Neural-network predictions for real and hypothetical materials (not calculations)

Crystal & Symmetry & Case & Theory & Remark & Result \\
\hline
Sb2AsS2 & C2/m & interstitial Zn & an ML model of the study of a defect (r2SCAN+rVV10, against HSE06's band edges) & further charges may be stable & defect formation energy for a midgap Fermi level, minimized over the allowed atomic chemical potentials 1.8 eV \\
amorphous Ga0.66La0.34O1.5 & - & - & ML-r2SCAN+rVV10 & a learned potential made the glass & elastic modulus 90 GPa \\
amorphous silicon strontium oxynitride (Sr/(Si+Sr) = 0.28, N/(N+O) = 0.14) & - & - & ML-HSE06 & a learned potential made the glass & predicted Eg including tail states 4.6 eV \\
amorphous Al48Y47Mg5 oxynitride with 15% N & - & - & ML-HSE06 & a learned potential made the glass & predicted Eg including tail states 4.1 eV \\
Na9Fe3MoIr12O42 & C2 & - & ML-r2SCAN+U & - & elastic shear modulus 37 GPa \\
Ag2SrGeS4 & I-42m & neutral S monovacancy (V_S), in the sulfur-rich limit & ML-r2SCAN+rVV10 & - & E_form 1.9 eV \\
NaBaNbTe4 & P-1 & - & ML-r2SCAN+rVV10 & - & conduction-band effective mass 1.2 m0 \\
Li3SnN3OF14 & P212121 & - & ML-r2SCAN & - & hole mass 47 m0 \\
SrInGa2 & Pnma & - & ML-r2SCAN & - & predicted bandgap energy 0.0 eV \\
NiPt2AuRu2 & P63/mmc & (10-10)-oriented surface & ML-RPBE & - & ΔE_ads(CO) at the RPBE level -1.4 eV \\
amorphous Ge61S28Ag11 & - & - & ML-r2SCAN with HSE06's shift & a learned potential made the glass; this method failed a lab check & predicted Tauc band gap 0.4 eV \\
SrBiAuTe3 & P21/m & - & ML-r2SCAN+rVV10 & - & predicted bandgap energy 0.5 eV \\